CuF6Se (C2/m)
functional: ML-DFT-r2SCAN
m_h*: 1.02 m_e

sodium disilicate (P2_1/c)
functional: ML-DFT-r2SCAN
m_h*: 11.4 m_e

MgNi3O14Re2Si2 (P-1)
functional: ML-DFT-r2SCAN
m_h*: 11.9 m_e

Cd2GeHgSe7Zn (C2/m)
functional: ML-r2SCAN+rVV10
m_h*: 0.95 m_e

Ba4O10Po3TeZn (P1)
functional: ML-DFT-r2SCAN
m_h*: 0.73 m_e

C5H11NO5S (P-1)
functional: ML-r2SCAN+rVV10
m_h*: 12.6 m_e

Cu2HfK2Te5Zn (P4_2/mcm)
functional: ML-DFT-r2SCAN
m_h*: 0.80 m_e

Cs3F6Gd (I4/m)
functional: ML-DFT-r2SCAN
m_h*: 14.5 m_e